Surrogate-model predictions.

At the ML-r2SCAN+rVV10 with HSE06 band edges level, Immm Sr2PdO3(001) on F-43m AlAs(110) shows a valence offset (film less substrate) of -0.2 eV.
At the ML-r2SCAN+rVV10 with HSE06 band edges level, Fm-3m CaTe(100) on P4mm BaTiO3(100), fit 3 shows a valence offset (film less substrate) of 3.1 eV.
At the ML-r2SCAN+rVV10 with HSE06 band edges level, a SiC(100) (F-43m)/TiP2S6(110) (Fdd2) stack shows a valence offset (film less substrate) of -0.2 eV.
At the ML-r2SCAN+rVV10 with HSE06 band edges level, a GdTaO4(001) (P2/c)/Cs2SnCl6(111) (Fm-3m) stack (remark: 4f levels left out) shows a valence offset (film less substrate) of 0.2 eV.
According to ML-r2SCAN+rVV10 with HSE06 band edges, a SrS(100) (Fm-3m)/BaTiO3(110) (Pm-3m) stack has a valence offset (film less substrate) of 1.7 eV.
At the ML-r2SCAN+rVV10 with HSE06 band edges level, Fm-3m NaF(100) on Fm-3m PbSe(100) shows a valence offset (film less substrate) of -4.5 eV.
According to ML-r2SCAN+rVV10 with HSE06 band edges, an Ag2SiS3(001) (P21/c)/AuBr(001) (P42/ncm) stack has a valence offset (film less substrate) of 0.0 eV.
According to ML-r2SCAN+rVV10 with HSE06 band edges, a SiC2N4(111) (Pn-3m)/SrCO3(101) (Pnma) stack has a valence offset (film less substrate) of 0.9 eV.
According to ML-r2SCAN+rVV10 with HSE06 band edges, a La2O3(110) (Ia-3)/BaTe3(001) (P-421m) stack has a valence offset (film less substrate) of -0.9 eV.
According to ML-r2SCAN+rVV10 with HSE06 band edges, Pn-3m Cu2O(110) on R-3m Sb2Te3(0001) has a valence offset (film less substrate) of -0.3 eV.
According to ML-r2SCAN+rVV10 with HSE06 band edges, an AgGaSe2(110) (I-42d)/CuGaS2(101) (I-42d) stack, coincidence cell 2 has a valence offset (film less substrate) of 0.0 eV.
At the ML-r2SCAN+rVV10 with HSE06 band edges level, a La2O2Se(01-11) (P-3m1)/SrCaSi(100) (Pnma) stack shows a valence offset (film less substrate) of -2.3 eV.
At the ML-r2SCAN+rVV10 with HSE06 band edges level, an AlInAs2(100) (P-4m2) [zincblende (110)]/Ba5Ta4O15(0001) (P-3m1) stack shows a valence offset (film less substrate) of 1.6 eV.
According to ML-r2SCAN+rVV10 with HSE06 band edges, a Bi2Te2Se(0001) (R-3m)/CaH2(100) (Pnma) stack has a valence offset (film less substrate) of 0.6 eV.
At the ML-r2SCAN+rVV10 with HSE06 band edges level, an AgGaSe2(101) (I-42d)/Bi2O2Se(112) (I4/mmm) stack shows a valence offset (film less substrate) of 0.5 eV.
According to ML-r2SCAN+rVV10 with HSE06 band edges, a Cu2O(110) (Pn-3m)/Rb2PtS2(001) (Immm) stack has a valence offset (film less substrate) of 0.5 eV.
According to ML-r2SCAN+rVV10 with HSE06 band edges, a RbDyS2(0001) (R-3m)/CuScO2(11-20) (P63/mmc) stack (remark: 4f levels left out) has a valence offset (film less substrate) of 1.9 eV.
According to ML-r2SCAN+rVV10 with HSE06 band edges, P3121 Te(10-10) on Fm-3m LiI(100), fit 2 has a valence offset (film less substrate) of 1.6 eV.
At the ML-r2SCAN+rVV10 with HSE06 band edges level, a ZnF2(100) (P42/mnm)/RuAl2(001) (Fddd) stack shows a valence offset (film less substrate) of -5.1 eV.
According to ML-r2SCAN+rVV10 with HSE06 band edges, a Ca4Al6O13(100) (I-43m)/Rb2P3(011) (Fmmm) stack has a valence offset (film less substrate) of -3.6 eV.
According to ML-r2SCAN+rVV10 with HSE06 band edges, a MoS2(0001) (P63/mmc)/TiNiSn(110) (F-43m) stack has a valence offset (film less substrate) of -0.2 eV.
According to ML-r2SCAN+rVV10 with HSE06 band edges, a ZnAl2S4(110) (Fd-3m)/BN(110) (F-43m) stack has a valence offset (film less substrate) of 0.6 eV.
According to ML-r2SCAN+rVV10 with HSE06 band edges, F-43m AlAs(110) on P312 SrGeTeO6(11-20) has a valence offset (film less substrate) of 3.2 eV.
According to ML-r2SCAN+rVV10 with HSE06 band edges, a FeBO3(10-14) (R-3c)/LaN(100) (Fm-3m) stack has a valence offset (film less substrate) of -2.5 eV.